According to ML-r2SCAN+rVV10, the (100) surface plane of GeH14C16S5 [P21/c, No. 14] (from the bulk band edges) has an ionization potential of 4.64 eV.
At the ML-r2SCAN+rVV10 level, the (11-23) surface plane of Ba2 Na3 S3 Se3 U1 [R32, No. 155] (from the bulk band edges) shows an ionization potential of 4.35 eV.
According to ML-r2SCAN, quasi-harmonic to first order, Nb12 Sb3 Ta1 [Pmmm, No. 47] has a mean linear thermal expansion coefficient at 300 K from r2SCAN of 6.9 ×10⁻⁶ K⁻¹.
At the ML-r2SCAN+rVV10 level, Au1 Br1 I3 K1 [P21/c, No. 14] shows a formation energy from the elements of -0.65 eV/atom.
At the ML-DFT-r2SCAN level, Fe2 Ge2 O7 [P41212, No. 92] shows a high-frequency relative permittivity of 4.52.
According to ML-r2SCAN+rVV10 with HSE06 band edges, monolayer α-In2Se3 (tetrahedral In down) on W(100) (remark: this method failed a lab check) has a Φ_Bn of 0.40 eV.
At the ML-DFT-HSE06 level, Ac3 Bi2 Ce1 O12 Te2 [Cmm2, No. 35] shows a predicted energy band gap of 2.14 eV.
According to ML-DFT-r2SCAN, the (11-20) surface plane of Ga1 Sc1 Te3 [R3m, No. 160] has a surface energy of 0.45 J m⁻².
At the ML-r2SCAN with HSE06 band edges level, Ga(Si) in As1 Mg2 P3 Si2 [C2, No. 5] (in the growth that favours it most) (remark: further charges may be stable) shows a defect formation energy E^f for a mid-gap Fermi level of 0.73 eV.
At the ML-r2SCANh level, Ag2 Cs1 Hf1 Mo3 Na1 O13 [Pc, No. 7] shows a static relative permittivity of 11.1.
According to ML-r2SCAN+rVV10, Br14 I21 Nb15 Se10 Te3 [P63mc, No. 186] has a modulus of elasticity in shear of 11.3 GPa.
According to ML-DFT-r2SCAN, V(N)^0 in ordered Sc0.75Ga0.25N [P3m1, No. 156] (N-rich) has an E_form of 2.15 eV.
According to ML-DFT-HSE06, the (001) surface of Zr2TiO6 [Pbcn] (from the bulk band edges) has an ionization potential of 8.45 eV.
According to ML-HSE06 + spin-orbit coupling, the HgMgSe (Hg content 25%)/GaAs interface, pseudomorphic on GaAs(001) (remark: this method failed a lab check) has a valence-band offset (first layer minus the second layer) of -1.05 eV.
According to ML-DFT-r2SCAN, amorphous B53Si36H11 at 1.640 g/cm³ (remark: a learned potential made the glass) has a static k value of 11.9.
At the ML-DFT-HSE06 level, Cs2In4AgHCl16 [R-3] shows a predicted energy band gap of 3.36 eV.